crystal; functional; remark; result
junction between AlₓGa₁₋ₓAs (x = 0.125) and In₀.₅₆₂₅Al₀.₄₃₇₅As₀.₀₆₂₅P₀.₉₃₇₅ grown on Al₀.₁₈₇₅Ga₀.₈₁₂₅As(001); ML-HSE06 + SOC; this method failed a lab check; valence band step from In₀.₅₆₂₅Al₀.₄₃₇₅As₀.₀₆₂₅P₀.₉₃₇₅ to Al₀.₁₂₅Ga₀.₈₇₅As 0.6 eV
junction between GaAs₁₋ₓSbₓ (x = 0.625) and AlₓGa₁₋ₓAs (x = 0.25) grown on GaAs(110); ML-HSE06 + SOC; this method failed a lab check; valence band step from Al₀.₂₅Ga₀.₇₅As to GaAs₀.₃₇₅Sb₀.₆₂₅ 1.0 eV
junction between In₀.₁₈₇₅Ga₀.₈₁₂₅As₀.₂₅P₀.₅₆₂₅Sb₀.₁₈₇₅ and InₓGa₁₋ₓAs (x = 0.8125) grown on GaAs(110); ML-HSE06 + SOC; this method failed a lab check; valence band step from In₀.₈₁₂₅Ga₀.₁₈₇₅As to In₀.₁₈₇₅Ga₀.₈₁₂₅As₀.₂₅P₀.₅₆₂₅Sb₀.₁₈₇₅ -0.3 eV
junction between GaAs₁₋ₓPₓ (x = 0.5625) and Si₁₋ₓGeₓ (x = 0.75) grown on Si₀.₂₅Ge₀.₇₅(001); ML-HSE06 + SOC; this method failed a lab check; valence band step from Si₀.₂₅Ge₀.₇₅ to GaAs₀.₄₃₇₅P₀.₅₆₂₅ -0.5 eV